Estimates, from a fitted model

Table. ML-estimated band gap [eV].
CeS₂I is 1.85
GaN0.9Sb0.1 is 1.86
GeTa₄S₁₂ is 1.46
Re₃Ho₂YH₆O₁₈ is 3.42
ZnPrB₅O₁₀ is 6.27
Ga₀.₅Cu₀.₅₅Sn₀.₅S₂ (No. 122) is 1.63
Cs₂Br₆Se is 2.19
Ba₀.₉₈Eu₀.₀₂NaSbSe₃ is 1.75
CdPt₂S₂.₉₈O₀.₀₂ is 1.38
Ge0.68Si0.32O2 is 5.92
CuHfS₂ is 1.50
Ba₁.₅₅₁₆Hg₀.₁₇₂₄H₂.₄₄₇Cl (No. 164) is 2.94
FeF₂.₅Cl₀.₅ is 3.18
Cu₃NdPb₂Sr₂O₈ is 1.32
Sr₈.₀₀₇Sn₁.₉₆₃Ge₀.₀₈Bi₇.₉₄₉Se₂₄ is 0.63
Al₂SrAs₂O₇ is 4.69
K₂PdBr₀.₇₅Cl₅.₂₅ is 1.83
NaTbP₂S₆ is 2.71
SrRbMgI3Br2 is 4.74
FeLaGe₂O₇ is 2.71
InLiSSe is 3.08
CsNb₃Y₄O₁₂ is 1.80
K₀.₂Rb₀.₈Cl is 8.06
PrSeIO3 is 3.67
RbGa₅Te₁₂Cd₀.₈Hg₃.₂ is 1.28
Ag₂TmS₇As₂ is 1.83
Pr₀.₂₇Y₀.₇₃AsO₄ is 5.43
Cs2Mn0.1Co0.9Cl4 (Pnma) is 3.86
SrLu₀.₈Bi₀.₂BrO₂ is 3.99
VK₃Se₃ is 1.58
Fe₂Li₂AsO₆ is 2.44
Cd0.33Zn0.67S is 3.08